Machine-learning estimates, not calculations

compound; theory; remark; result
Al3Sc (111) on top of BaF2 (110); ML-estimated r2SCAN+rVV10; this method failed a lab check: a work of adhesion's change between two substrates; interface separation energy 0.6 J m-2
P63/mmc Dy(0001) on P4/nmm ZrS(001); ML-estimated r2SCAN+rVV10; -; work of separation per unit area 1.8 J m-2
P6/mmm MgB2(10-11) on Fm-3m LiH(100); ML-estimated r2SCAN+rVV10; this method failed a lab check: work of separation; work of separation per unit area 1 J m-2
CoAl (110) on top of LaAlO3 (10−14); ML-estimated r2SCAN+rVV10; this method failed a lab check: a work of adhesion's change between two substrates; interface separation energy 1.4 J m-2
orthorhombic Ba2ZnSb2 (011) on a hexagonal MoS2 (0001) substrate; ML-estimated r2SCAN+rVV10; -; work of separation per unit area 0.4 J m-2
orthorhombic Mo2C (010) on a tetragonal InGaAs2 (112) [zincblende (110)] substrate; ML-estimated r2SCAN+rVV10; this method failed a lab check: work of separation; work of separation per unit area 2.3 J m-2
Cu (111) on top of MgSiN2 (100); ML-estimated r2SCAN+rVV10; this method failed its lab check; interface separation energy 1.8 J m-2
tetragonal RuO2 (101) on a cubic AuZn (110) substrate; ML-estimated r2SCAN+rVV10; -; work of separation per unit area 1.7 J m-2
orthorhombic Sr2Si (010) on a tetragonal LaCuOSe (101) substrate; ML-estimated r2SCAN+rVV10; -; work of separation per unit area 1.3 J m-2
rhombohedral Bi2Se3 (0001) on a hexagonal CdS (0001)A substrate; ML-estimated r2SCAN+rVV10; -; work of separation per unit area 0.3 J m-2
Pm-3m SrHg(110) on R-3m NaInSe2(01-12); ML-estimated r2SCAN+rVV10; this method failed a lab check: work of separation; work of separation per unit area 1.1 J m-2
orthorhombic GdAlO3 (100) on a monoclinic InTaO4 (110) substrate; ML-estimated r2SCAN+rVV10; -; work of separation per unit area 2.1 J m-2
tetragonal Sr4P2O (101) on an orthorhombic Ag2BaSnSe4 (010) substrate; ML-estimated r2SCAN+rVV10; -; work of separation per unit area 0.6 J m-2
Pm-3m YPt3(100) on I-4 ZnAl2Te4(100); ML-estimated r2SCAN+rVV10; this method failed a lab check: work of separation; work of separation per unit area 2.3 J m-2
hexagonal MoP (0001) on an orthorhombic NiGe (011) substrate; ML-estimated r2SCAN+rVV10; -; work of separation per unit area 4.2 J m-2
Fm-3m Pb(111) on Fm-3m LaMg3(110); ML-estimated r2SCAN+rVV10; -; work of separation per unit area 1.5 J m-2
orthorhombic Ir2Si (010) on a cubic BaO (100) substrate; ML-estimated r2SCAN+rVV10; this method failed a lab check: work of separation; work of separation per unit area 0.8 J m-2
tetragonal TaO2 (101) on a cubic NdB6 (111) substrate; ML-estimated r2SCAN+rVV10; -; work of separation per unit area 1.9 J m-2
I4/mmm Sr2ZnN2(001) on Cmc21 BaZnF4(110); ML-estimated r2SCAN+rVV10; -; work of separation per unit area 1.1 J m-2
P4/nmm PbClF(001) on Fm-3m CsF(100); ML-estimated r2SCAN+rVV10; -; work of separation per unit area 0.2 J m-2
rhombohedral Bi4Se3 (0001) on an orthorhombic Pt3Ge2 (001) substrate; ML-estimated r2SCAN+rVV10; -; work of separation per unit area 0.9 J m-2